Surrogate-model predictions

compound & method & remark & work of separation [J/m2] \\
\hline
Fm-3m NdSb(100) on Fd-3m Si(110) & ML-estimated r2SCAN+rVV10 & this method failed a lab check: work of separation & 1.47 \\
P63mc Ru7B3(0001) on P63/mmc Co(0001) & ML-estimated r2SCAN+rVV10 & - & 4.74 \\
tetracalcium trialuminate (100)/RbLaS2(10-14) & ML-estimated r2SCAN+rVV10 & - & 1.03 \\
Ca(111) on YOF(0001) (rhombohedral oxyfluoride structure) & ML-estimated r2SCAN+rVV10 & this method failed a lab check: a work of adhesion's change between two substrates & 0.54 \\
zirconium digermanide (010)/copper tantalum selenide (110) & ML-estimated r2SCAN+rVV10 & this method failed a lab check: work of separation & 1.01 \\
tin(100)/CaAg(010) & ML-estimated r2SCAN+rVV10 & - & 1.45 \\
lanthanum monoselenide (100)/Ni3Sn4(100) & ML-estimated r2SCAN+rVV10 & - & 1.9 \\
cubic tantalum nitride (100)/terbium(10-11) & ML-estimated r2SCAN+rVV10 & - & 2.76 \\